Estimated by a model fitted to DFT

Q: What does ML-r2SCAN+rVV10 give for Pm-3m MgPd(111) on R-3c Ga2O3(0001) (remark: this method failed a lab check: work of separation)?
A: The interfacial work of separation is 2.56 J/m².

Task: estimate the ML-r2SCAN+rVV10 result for a fcc platinum (111)/orthorhombic calcium hydride (011) junction (remark: this method failed a lab check: work of separation).
Answer: interfacial work of separation 2.36 J/m²

Q: What does ML-r2SCAN+rVV10 give for an orthorhombic Fe<sub>3</sub>Al<sub>2</sub>Si<sub>4</sub> (010)/cubic gallium arsenide (110) junction (remark: this method failed a lab check: work of separation)?
A: The interfacial work of separation is 1.86 J/m².

Task: estimate the ML-r2SCAN+rVV10 result for Im-3m Cr(100) on I-42d AgAlS2(110) (remark: this method failed a lab check: work of separation).
Answer: interfacial work of separation 1.78 J/m²